According to ML-r²SCAN, tetragonal Au₂Ni₆Cu₉La₁₀ in P4/mmm (remark: without LO-TO splitting) has a highest optical phonon frequency at Γ of 203 1/cm.

According to ML-r2SCAN with HSE06's shift, amorphous Ge41Sb8S32Te19 (remark: a learned potential made the glass; this method failed a lab check) has a predicted optical band gap E_g from the Tauc plot of 0.7 eV.